Estimates, from a fitted model

# ML-estimated Debye temperature Θ_D [K]; ML-estimated enthalpy of formation [eV/atom]; ML-estimated melting temperature [kelvins]
Y3As4: 311 -1.3 1878
CaSi3Au: 382 -0.36 1295
Dy0.7Sc0.3MnSi: 382 -0.65 1710
La7Ti3 (I-43m): 165 -0.03 1048
Sr2CuTe0.09W0.91O6: 362 -2.5 1935
Dy5TmPb3 (P63/mcm): 190 -0.66 1870
BaCo0.02Mn0.98BiF: 203 -1.9 1294
Mg2Sn3O8: 495 -2.3 2084